Estimates, from a fitted model

# ML-estimated bulk modulus [gigapascals]; ML-estimated Debye temperature [K]; ML-estimated enthalpy of formation [eV/at.]; ML-estimated melting point [K]; ML-estimated room-temperature thermal conductivity [W/(m K)]
GaAs4Se8 (#216) | 28 180 -0.25 740 0.9
Sr(HO)2 | 32 340 -2.01 1000 8
Na3CaCd2P3 | 46 310 -0.64 1200 1.7
ScPt2 | 200 290 -1.01 2100 13
NiO4Ti2 | 170 590 -2.74 1800 3.0
CrCoH2O5 | 49 390 -1.38 830 2.4
SmF2 (#225) | 79 310 -3.93 1700 6.5
Eu0.7Ca0.3Pd3B0.48 | 140 250 -0.67 1600 18
manganese disilicide | 150 730 -0.28 1500 10
Ti3Si0.91Ge0.09C2 | 180 780 -0.90 2500 37
RbSc4AgS7 | 64 310 -1.88 1700 1.6
EuSi3Au | 90 320 -0.48 1300 17
Ca3Ga2Cl2O5 | 80 400 -2.79 1500 3.3
CsNa6Sb4 (#15) | 19 190 -0.51 910 0.78
CoAs6Pt | 130 340 -0.32 1200 5.9
Cs0.83Fe1.72S0.3Se1.7 | 23 170 -0.78 1200 1.2